Surrogate-model predictions

{"compound": "fcc Cu(111) deposited on rhombohedral CuInO2(01-12)", "method": "surrogate r²SCAN+rVV10", "remark": "this method failed a lab check: work of separation", "interface separation energy [J/m²]": 1.5}
{"compound": "cubic BaNbO3(100) deposited on tetragonal BiOI(001)", "method": "surrogate r²SCAN+rVV10", "remark": "this method failed a lab check: work of separation", "interface separation energy [J/m²]": 1.1}
{"compound": "CsCl-type HoMg(100) deposited on trigonal Tm2O2S(0001)", "method": "surrogate r²SCAN+rVV10", "remark": "this method failed a lab check: work of separation", "interface separation energy [J/m²]": 2.3}
{"compound": "cubic TiIr3(100) deposited on rhombohedral RbLaS2(10-11)", "method": "surrogate r²SCAN+rVV10", "remark": "this method failed a lab check: work of separation", "interface separation energy [J/m²]": 1.5}
{"compound": "orthorhombic Fe3Al2Si4(001) deposited on orthorhombic NaAlF4(010)", "method": "surrogate r²SCAN+rVV10", "remark": "this method failed a lab check: work of separation", "interface separation energy [J/m²]": 0.4}
{"compound": "monoclinic MgMoO4(110) deposited on cubic CdS(110)", "method": "surrogate r²SCAN+rVV10", "interface separation energy [J/m²]": 0.4}
{"compound": "Pm-3m TmTl(100) on P21/c MoO2(100)", "method": "surrogate r²SCAN+rVV10", "interface separation energy [J/m²]": 3.7}
{"compound": "CrB-type TaB(111) deposited on trigonal MgO2H2(0001)", "method": "surrogate r²SCAN+rVV10", "remark": "this method failed a lab check: work of separation", "interface separation energy [J/m²]": 0.7}
{"compound": "trigonal AlPO4(10-10) deposited on monoclinic TaON(100)", "method": "surrogate r²SCAN+rVV10", "interface separation energy [J/m²]": 1.4}
{"compound": "tetragonal Sn(110) deposited on rhombohedral BaSnF6(01-12)", "method": "surrogate r²SCAN+rVV10", "remark": "this method failed a lab check: work of separation", "interface separation energy [J/m²]": 0.6}
{"compound": "cubic ErSb(100) deposited on tetragonal YSi2(001)", "method": "surrogate r²SCAN+rVV10", "interface separation energy [J/m²]": 1.2}
{"compound": "orthorhombic LaYO3(100) deposited on cubic SrZrO3(110)", "method": "surrogate r²SCAN+rVV10", "interface separation energy [J/m²]": 2.8}
{"compound": "body-centered cubic V(111) deposited on cubic Ar(111)", "method": "surrogate r²SCAN+rVV10", "remark": "this method failed a lab check: work of separation", "interface separation energy [J/m²]": 0.1}
{"compound": "Mo2C(111) (ζ-Fe2N structure)/Zr(0001) interface", "method": "surrogate r²SCAN+rVV10", "remark": "this method has passed no lab check, and failed one on pairs that react", "work of interfacial separation per unit area [J/m²]": 4.3}
{"compound": "CsCl-type ErMg(110) deposited on α-CaF2(111)", "method": "surrogate r²SCAN+rVV10", "remark": "this method failed a lab check: work of separation", "interface separation energy [J/m²]": 0.6}
{"compound": "tetragonal CuAu(101) deposited on rhombohedral GeTe(11-20)", "method": "surrogate r²SCAN+rVV10", "remark": "this method failed a lab check: work of separation", "interface separation energy [J/m²]": 1.4}
{"compound": "tetragonal NbAs(001) deposited on tetragonal WSi2(001)", "method": "surrogate r²SCAN+rVV10", "interface separation energy [J/m²]": 4.5}
{"compound": "rhombohedral KTbS2(0001) deposited on monoclinic As2Te3(100)", "method": "surrogate r²SCAN+rVV10", "interface separation energy [J/m²]": 0.3}
{"compound": "TiSi2(010) [Cmcm] deposited on CrB-type TaB(111)", "method": "surrogate r²SCAN+rVV10", "interface separation energy [J/m²]": 4.5}
{"compound": "P63/mmc PtSn(10-11) on P-3m1 Co2AlSi2(0001)", "method": "surrogate r²SCAN+rVV10", "interface separation energy [J/m²]": 2.7}
{"compound": "hexagonal Pt2Si3(0001) deposited on cubic ZnSe(111)B", "method": "surrogate r²SCAN+rVV10", "remark": "this method failed a lab check: work of separation", "interface separation energy [J/m²]": 1.6}
{"compound": "hexagonal Pt2Ge(10-10) deposited on monoclinic Cu6Sn5(100)", "method": "surrogate r²SCAN+rVV10", "interface separation energy [J/m²]": 2.4}
{"compound": "monoclinic TaSb2(20-1) deposited on tetragonal NbRu(101)", "method": "surrogate r²SCAN+rVV10", "interface separation energy [J/m²]": 3.2}
{"compound": "rhombohedral PdCoO2(01-12) deposited on monoclinic CoGe(110)", "method": "surrogate r²SCAN+rVV10", "interface separation energy [J/m²]": 2.4}
{"compound": "face-centered cubic Pt(110) deposited on body-centered cubic Nb(111)", "method": "surrogate r²SCAN+rVV10", "interface separation energy [J/m²]": 6.4}
{"compound": "Pnma Ir2Si(100) on I4/mmm NbPd3(101)", "method": "surrogate r²SCAN+rVV10", "interface separation energy [J/m²]": 5.6}
{"compound": "Pm-3m TmTl(111) on I4/mmm Gd2BiO2(101)", "method": "surrogate r²SCAN+rVV10", "interface separation energy [J/m²]": 1.9}
{"compound": "cubic LaH2(111) deposited on tetragonal PrSF(001)", "method": "surrogate r²SCAN+rVV10", "remark": "this method failed a lab check: work of separation", "interface separation energy [J/m²]": 1.1}
{"compound": "P63/mmc LiO(0001) on R-3 CaSnO3(0001)", "method": "surrogate r²SCAN+rVV10", "interface separation energy [J/m²]": 1.6}
{"compound": "orthorhombic ScAlN2(010) [wurtzite (10-10)] deposited on rhombohedral perovskite CsGeI3(11-20)", "method": "surrogate r²SCAN+rVV10", "interface separation energy [J/m²]": 1.4}
{"compound": "face-centered cubic Au(100) deposited on cubic ZrB12(110)", "method": "surrogate r²SCAN+rVV10", "interface separation energy [J/m²]": 3}
{"compound": "Fm-3m NaBr(100) on Fddd Ag2SO4(001)", "method": "surrogate r²SCAN+rVV10", "interface separation energy [J/m²]": 0.5}